formula & space group & system & theory & remark & result \\
\hline
Ia-3 Y2O3(110) on Pm-3m LaAlO3(110) & - & - & ML-r2SCAN+rVV10 & this method failed a lab check & work per unit area to separate the interface into two free surfaces 1.67 J/m² \\
Ta21Nb15PtAu9 & P222_1 & (100) surface plane & an ML model of the study of adsorption in HSE06+D4 (starting from r2SCAN's structures) & - & O adsorption energy (HSE06+D4) -2.78 eV \\